Crystal	Space group	Theory	Formation energy [eV/atom]
orthorhombic W3Te2Se4	Cmcm	ML-r2SCAN+rVV10	-0.40